We used a machine-learned model to estimate what the named method would give for every value below; these are not calculations or measurements. Some random noise has been added.

Modelling a defect pair of W at a substitutional site and F at an interstitial site (W(Ge)–F(i)) in germanium (Ge) with ML-estimated hybrid DFT (HSE06), one finds that the binding energy (positive if they attract) (between neutral defects) is about 2.2 eV.
Within ML-estimated hybrid DFT (HSE06), the full dissociation energy (cost of separating the cluster into a vacancy and individual dopants, all neutral) for the vacancy-centred Bi2TeV cluster in diamond-cubic Ge (Fd-3m) comes to 5.5 eV.
At the ML-estimated hybrid DFT (HSE06) level, the binding energy of the complex for neutral pair from neutral constituents (> 0 is attractive) for the sulfur–antimony complex (S_{Si}–Sb_{Ge}) in zincblende Si0.5Ge0.5 (F-43m, atomically ordered alloy) is 1.26 eV.
The table lists the ML-estimated hybrid DFT (HSE06) binding energy of the complex (neutral defects, isolated defects minus complex) for Cd on Si's site next to Sc on Ge's site in zinc-blende SiGe (F-43m, an ordered alloy) as 1.15 eV.
The ML-estimated hybrid DFT (HSE06) prediction for the sequential binding energy (energy with which the preformed neutral cluster holds one further neutral interstitial) of the defect in Si made by adding the S_i defect to the As2V cluster is about 3.36 eV.
System: Re on Ge's site next to Zn on Ge's site in diamond-cubic Ge (Fd-3m); functional: ML-estimated hybrid DFT (HSE06); association energy (neutral pair from neutral constituents, energy cost of separating the pair): 0.1 eV.
If ML-estimated hybrid DFT (HSE06) is used for a defect pair of a C interstitial and substitutional Mo in diamond cubic Si (#227), the resulting binding energy (positive if they attract) (between neutral defects) is about 2.46 eV.
If you need the association energy (neutral pair from neutral constituents, energy released on pairing) for the Sc-Be pair (Sc_Si–Be_Si) in zinc-blende Si0.5Ge0.5 (No. 216, ordered alloy), ML-estimated hybrid DFT (HSE06) gives 0.76 eV.
ML-estimated hybrid DFT (HSE06) puts the incremental interstitial binding energy for the palladium interstitial added to the Si4V cluster in Ge (germanium) (remark: all defects neutral) at 4.38 eV.
According to ML-estimated hybrid DFT (HSE06), the attachment energy (one extra neutral interstitial joining a neutral cluster, positive if bound) for the complex formed when the chromium interstitial joins the vacancy-centred InV cluster in diamond cubic Si (#227) equals 2.00 eV.
The sequential binding energy (energy with which the preformed neutral cluster holds one further neutral interstitial) that ML-estimated hybrid DFT (HSE06) assigns to the complex formed when the Cl_i defect joins the vacancy-dopant cluster BV in diamond cubic Si (Fd-3m) is about 4.42 eV.
Modelling a vacancy whose nearest neighbours include one Al and three Si in diamond-cubic Ge with ML-estimated hybrid DFT (HSE06), one finds that the total complex binding energy (summed formation energies of the neutral constituents minus that of the neutral cluster) is about 1.2 eV.
